Estimates for ideal, clean interfaces

- cubic ScF3(110) covered by hexagonal Ti3Se4(10-10): ML-r2SCAN+rVV10 (remark: this method failed a lab check: work of separation) interface separation energy 0.83 J/m²
- rhombohedral NaInSe2(10-14) covered by orthorhombic LaRh(010): ML-r2SCAN+rVV10 (remark: this method failed a lab check: work of separation) interface separation energy 1.32 J/m²
- cubic AlAs(110) covered by rhombohedral RbNdO2(10-14): ML-r2SCAN+rVV10 interface separation energy 0.71 J/m²
- cubic PbSe(110) covered by cubic NbO(100): ML-r2SCAN+rVV10 (remark: this method failed a lab check: work of separation) interface separation energy 1.73 J/m²
- A15 Nb3Au(110) covered by 413 MAX phase AlTi4N3(0001): ML-r2SCAN+rVV10 interface separation energy 4.47 J/m²
- cubic Ge(111) covered by hexagonal Ti2AlC(0001): ML-r2SCAN+rVV10 (remark: this method failed a lab check: work of separation) interface separation energy 3.41 J/m²
- Os(0001) coating on LiTaO3(10−10): ML-r2SCAN+rVV10 (remark: this method failed a lab check: a work of adhesion's change between two substrates) work of interfacial separation per unit area 1.41 J/m²
- Ccce AuSn4(110) on P2/c ZnWO4(111): ML-r2SCAN+rVV10 (remark: this method failed a lab check: work of separation) interface separation energy 0.43 J/m²
- cubic LaMg(100) covered by tetragonal Hf2Si(101): ML-r2SCAN+rVV10 interface separation energy 2.23 J/m²
- hexagonal C(0001) covered by B2 HoRh(110): ML-r2SCAN+rVV10 interface separation energy 0.93 J/m²
- hexagonal KSnAs(10-10) covered by Mn5Si3-type Y5Si3(10-10): ML-r2SCAN+rVV10 (remark: this method failed a lab check: work of separation) interface separation energy 1.65 J/m²
- hexagonal InGaO3(10-12) covered by trigonal ZrSe2(0001): ML-r2SCAN+rVV10 interface separation energy 0.31 J/m²